Surrogate-model predictions.

We ran ML-r²SCAN+rVV10 with HSE06 band edges on a film of GeTe(110) (Fm-3m) on Cu2O(111) (Pn-3m) and found that its valence band offset (GeTe relative to Cu2O) is 0.90 eV.

We ran ML-r²SCAN+rVV10 with HSE06 band edges on a film of CdSe(110) (F-43m) on KN3(112) (I4/mcm) and found that its valence band offset (CdSe relative to KN3) is 1.04 eV.

We ran ML-r²SCAN+rVV10 with HSE06 band edges on a film of BaAgP(10-10) (P6_3/mmc) on Si(110) (Fd-3m) and found that its valence band offset (BaAgP relative to Si) is 0.37 eV.

When a film of InGaAs2(112) (P-4m2) [zincblende (110)] on AlGaAs2(100) (P-4m2) [zincblende (110)] is calculated with ML-r²SCAN+rVV10 with HSE06 band edges, the valence band offset (InGaAs2 relative to AlGaAs2) is 0.39 eV.

We ran ML-r²SCAN+rVV10 with HSE06 band edges on P63/mmc LiO(10-10) on Fd-3m Si(110), fit 2 and found that its valence band offset (LiO relative to Si) is -0.73 eV.

We ran ML-r²SCAN+rVV10 with HSE06 band edges on a film of SrZn2As2(10-11) (P-3m1) on MoSe2(0001) (P6_3/mmc) and found that its valence band offset (SrZn2As2 relative to MoSe2) is 1.21 eV.

We ran ML-r²SCAN+rVV10 with HSE06 band edges on a film of Sr2SnS4(100) (Ama2) on MoO3(100) (Pnma) and found that its valence band offset (Sr2SnS4 relative to MoO3) is 2.38 eV.

We ran ML-r²SCAN+rVV10 with HSE06 band edges on a film of BaZrO3(110) (Pm-3m) on YCuS2(100) (Pnma) and found that its valence band offset (BaZrO3 relative to YCuS2) is -2.49 eV.

We ran ML-r²SCAN+rVV10 with HSE06 band edges on Fm-3m SrO(100) on I-42d CuInSe2(110) and found that its valence band offset (SrO relative to CuInSe2) is -1.51 eV.

When P2/c ScTaO4(110) on I4/m XeIF7(112) is calculated with ML-r²SCAN+rVV10 with HSE06 band edges, the valence band offset (ScTaO4 relative to XeIF7) is 1.33 eV.

We ran ML-r²SCAN+rVV10 with HSE06 band edges on a film of LiI(110) (Fm-3m) on SiO2(01-11) (P3_221), lattice match 3 and found that its valence band offset (LiI relative to SiO2) is 3.48 eV.

We ran ML-r²SCAN+rVV10 with HSE06 band edges on a film of InSb(100) (F-43m) on GeSb2Te4(0001) (R-3m) and found that its valence band offset (InSb relative to GeSb2Te4) is 0.46 eV.

When I-42d CuAlS2(110) on P-4m2 Si3Ge(210) [diamond structure (310)] is calculated with ML-r²SCAN+rVV10 with HSE06 band edges, the valence band offset (CuAlS2 relative to Si3Ge) is -1.34 eV.

We ran ML-r²SCAN+rVV10 with HSE06 band edges on a film of YAlO3(001) (Pnma) on MgF2(100) (P4_2/mnm) and found that its valence band offset (YAlO3 relative to MgF2) is 2.90 eV.

We ran ML-r²SCAN+rVV10 with HSE06 band edges on Fm-3m CaTe(100) on I-42d ZnSnP2(110) and found that its valence band offset (CaTe relative to ZnSnP2) is 0.00 eV.

When a film of MgO(100) (Fm-3m) on ThNiSn(100) (F-43m) is calculated with ML-r²SCAN+rVV10 with HSE06 band edges, the valence band offset (MgO relative to ThNiSn) is -3.33 eV.

We ran ML-r²SCAN+rVV10 with HSE06 band edges on a film of Ga2O3(100) (C2/m) on CuInSe2(101) (I-42d) and found that its valence band offset (Ga2O3 relative to CuInSe2) is -2.64 eV.

We ran ML-r²SCAN+rVV10 with HSE06 band edges on a film of AlP(110) (F-43m) on LiBr(110) (Fm-3m), lattice match 2 and found that its valence band offset (AlP relative to LiBr) is 2.09 eV.

We ran ML-r²SCAN+rVV10 with HSE06 band edges on P-1 Bi4O7(100) on Pmc21 AlInN2(010) [wurtzite (10-10)], fit 2 and found that its valence band offset (Bi4O7 relative to AlInN2) is -0.30 eV.

We ran ML-r²SCAN+rVV10 with HSE06 band edges on a film of Pr2O3(0001) (P-3m1) on GaN(11-20) (P6_3mc) (remark: 4f levels left out) and found that its valence band offset (Pr2O3 relative to GaN) is -1.23 eV.

When Pnma CuSbS2(001) on Pn-3m Ag2O(100) is calculated with ML-r²SCAN+rVV10 with HSE06 band edges, the valence band offset (CuSbS2 relative to Ag2O) is 0.14 eV.

When a film of Cu3NbSe4(100) (P-43m) on La2O3(110) (Ia-3) is calculated with ML-r²SCAN+rVV10 with HSE06 band edges, the valence band offset (Cu3NbSe4 relative to La2O3) is 0.82 eV.

When a film of NaHoS2(0001) (R-3m) on GeSe(100) (Pnma) is calculated with ML-r²SCAN+rVV10 with HSE06 band edges (remark: 4f levels left out), the valence band offset (NaHoS2 relative to GeSe) is 0.29 eV.

When a film of SmSF(001) (P4/nmm) on GeSb2Te4(0001) (R-3m) is calculated with ML-r²SCAN+rVV10 with HSE06 band edges (remark: 4f levels left out), the valence band offset (SmSF relative to GeSb2Te4) is -2.11 eV.